Calculated results with some random noise added

formula & case & functional & remark & result \\
\hline
4H-SiC & substitutional beryllium on the silicon sublattice beside boron in place of one silicon atom & approximate HSE06 & - & CBM-referenced depth of ε(-2/-3) 0.9 eV \\
zinc-blende GaAs & one S atom in place of a host As atom as a nearest neighbour of the Te-on-As substitution & approximate HSE06 & the host may rearrange around S_As–Te_As(0) & defect-pair binding energy for S_As(+1) + Te_As(+1) + 2 e⁻ → S_As–Te_As(0) -0.24 eV \\